Estimates, from a fitted model

Columns: ML-estimated elastic constant C44 [GPa]; ML-estimated formation enthalpy per atom [eV/atom]; ML-estimated Young's modulus [GPa]; ML-estimated hardness [GPa]; ML-estimated melting point T_m [K]
Fe<sub>4</sub>Nb<sub>1.5</sub>Ta<sub>0.5</sub>O<sub>9</sub> 40 -2.2 140 6.6 1700
Na<sub>3</sub>SbF<sub>8</sub> 17 -2.8 41 1.05 840
Co<sub>5</sub>Sb<sub>3</sub>S<sub>12</sub>F 33 -0.51 80 4.00 1100
Pt<sub>0.4</sub>Rh<sub>0.6</sub> 150 -0.02 310 1.03 2100
Ti<sub>0.34</sub>V<sub>0.66</sub> 31 -0.04 80 4.00 1700
Mg<sub>0.96</sub>Mn<sub>0.04</sub>O<sub>2</sub>H<sub>2</sub> 22 -1.9 90 3.48 1000
Ba<sub>2</sub>La<sub>2</sub>CoS<sub>2</sub>O<sub>12</sub> (R-3) 34 -2.7 90 4.43 1500
SnIr<sub>3</sub> 100 -0.17 260 6.2 2000
Mn<sub>0.9702</sub>Co<sub>0.0098</sub>Mg<sub>0.01</sub>Ca<sub>0.01</sub>CO<sub>3</sub> 43 -1.9 120 2.42 1300
Co<sub>0.9</sub>Fe<sub>0.1</sub> 120 -0.03 210 2.12 1700
Fe0.77Ni0.23 100 -0.01 160 2.04 1600
HgRuI<sub>2</sub>Br<sub>3</sub> 7.8 -0.41 18 0.95 550
XeICl5 6.0 -0.32 13 0.71 360
Tm<sub>0.864</sub>Sm<sub>0.096</sub>Te 18 -1.6 66 2.04 2000
GaHoO<sub>3</sub> 100 -3.1 230 12.2 2100
ZrC<sub>0.9212</sub>Ru<sub>0.0188</sub> 160 -1.1 390 25.1 3500
FeNi<sub>2</sub>B<sub>2</sub>Ge 90 -0.25 240 9.2 1400
Pr<sub>4</sub>Lu<sub>6</sub>Ti<sub>6</sub>O<sub>27</sub> 75 -3.6 200 9.2 2100
KLiO<sub>4</sub>Se 16 -1.7 38 1.69 900
Mo<sub>5</sub>B<sub>3</sub> 180 -0.39 430 21.9 2700
ScP2 61 -1.0 160 8.4 1600
Y3Tl7S8 19 -1.2 47 1.22 1200
EuTi0.93Nb0.07O3 110 -3.4 240 10.1 2100
AgCl<sub>0.2</sub>Br<sub>0.8</sub> (Fm-3m) 7.0 -0.53 23 0.115 710